Surrogate-model predictions

P6<sub>3</sub>22 nickel nitride (10-11) on a Cmcm hafnium disilicide (001) substrate by surrogate r2SCAN+rVV10 => work of interfacial separation 4.45 J m⁻²
Fm-3m calcium (100) on an I-42d silver aluminum telluride (103) substrate by surrogate r2SCAN+rVV10 (remark: this method failed a lab check: work of separation) => work of interfacial separation 1.73 J m⁻²
Fm-3m aluminum (110) on a Pm-3m ScPd<sub>3</sub> (111) substrate by surrogate r2SCAN+rVV10 => work of interfacial separation 3.12 J m⁻²
Pm-3m VTc (100) on an Im-3m iron (110) substrate by surrogate r2SCAN+rVV10 => work of interfacial separation 5.31 J m⁻²
Cmcm titanium disilicide (001) on a R-3m Pt<sub>2</sub>Te<sub>3</sub> (0001) substrate by surrogate r2SCAN+rVV10 => work of interfacial separation 0.89 J m⁻²
I4/m digallium pentatelluride (121) on a R-3m copper gallium oxide (01-12) substrate by surrogate r2SCAN+rVV10 => work of interfacial separation 0.57 J m⁻²
P-3m1 hafnium ditelluride (0001) on a P-3m1 lanthanum oxide (01-11) substrate by surrogate r2SCAN+rVV10 (remark: this method failed a lab check: work of separation) => work of interfacial separation 0.47 J m⁻²
Fm-3m CeO2(110) on Pbam Ca2SnO4(101) by surrogate r2SCAN+rVV10 => work of interfacial separation 1.46 J m⁻²
R3m nickel(II) sulfide (02-21) on a P-3m1 Co<sub>2</sub>AlSi<sub>2</sub> (11-20) substrate by surrogate r2SCAN+rVV10 => work of interfacial separation 2.07 J m⁻²
P-6m2 NbN(10-10) on P63/mmc Sr(10-11) by surrogate r2SCAN+rVV10 => work of interfacial separation 2.1 J m⁻²
P6<sub>3</sub>/mmc manganese antimonide (10-10) on a P4mm barium titanate (100) substrate by surrogate r2SCAN+rVV10 (remark: this method failed a lab check: work of separation) => work of interfacial separation 0.62 J m⁻²
Im-3m Ta(110) on Fd-3m ZrMo2(100) by surrogate r2SCAN+rVV10 => work of interfacial separation 4.52 J m⁻²